At the ML-r²SCAN level, monoclinic TlAl₃O₆ (space group Cm) (at 300 K) shows a volumetric specific heat at constant volume of 2.63 MJ/(m³ K). At the ML-r²SCAN level, monoclinic RbLi₂Ga₂(BO₃)₃ (space group P2/c) (at 300 K) shows a volumetric specific heat at constant volume of 2.22 MJ/(m³ K). According to ML-r²SCAN, monoclinic Cu₂CdSiSe₂S₂ (space group C2) (at 300 K) has a volumetric specific heat at constant volume of 1.81 MJ/(m³ K). According to ML-r²SCAN, hexagonal Mg₂BeO₃ (space group P6̄2m) (at 300 K) has a volumetric specific heat at constant volume of 3.01 MJ/(m³ K). According to ML-r²SCAN, trigonal Na₃LiLa₃InO₁₂ (space group P31m) (at 300 K) has a volumetric specific heat at constant volume of 2.59 MJ/(m³ K). According to ML-r²SCAN, triclinic InRh₃Se₆ (space group P1̄) (at 300 K) has a volumetric specific heat at constant volume of 1.88 MJ/(m³ K). At the ML-r2SCAN+rVV10 level, orthorhombic CuZnBeGaS₄ (space group P222₁) (at 300 K) shows a volumetric specific heat at constant volume of 2.05 MJ/(m³ K). At the ML-r²SCAN level, orthorhombic K₂Pd₃US₆ (space group Fmmm) (at 300 K) shows a volumetric specific heat at constant volume of 1.59 MJ/(m³ K). According to ML-r²SCAN, orthorhombic CsYO₂ (space group Pnma) (at 300 K) has a volumetric specific heat at constant volume of 1.82 MJ/(m³ K). At the ML-r2SCAN+rVV10 level, orthorhombic KMnBr₃ (space group Pnma) (at 300 K) shows a volumetric specific heat at constant volume of 1.43 MJ/(m³ K). According to ML-r²SCAN, orthorhombic SrYOP (space group Pca2₁) (at 300 K) has a volumetric specific heat at constant volume of 1.53 MJ/(m³ K). At the ML-r2SCAN+U level, triclinic Ni₅(SO₃)₄Br₂ (space group P1̄) (at 300 K) shows a volumetric specific heat at constant volume of 2.17 MJ/(m³ K). At the ML-r²SCAN level, tetragonal YBi₂O₄I (space group P4/mmm) (at 300 K) shows a volumetric specific heat at constant volume of 1.93 MJ/(m³ K). At the ML-r²SCAN level, cubic K₃MgO₃ (space group P2₁3) (at 300 K) shows a volumetric specific heat at constant volume of 2.00 MJ/(m³ K). At the ML-r²SCAN level, triclinic LiSnSe₂ (space group P1̄) (at 300 K) shows a volumetric specific heat at constant volume of 1.55 MJ/(m³ K). At the ML-r²SCAN level, Sr2Gd2O5 (space group P21/m) (at 300 K) shows a volumetric specific heat at constant volume of 2.17 MJ/(m³ K).